Values estimated by a neural network for known or invented materials (not simulated directly):

When a neutral O vacancy in SrAs2O6 in P-31m is calculated with ML-r2SCAN, the change in net magnetic moment per vacancy is 0.000 Bohr magnetons.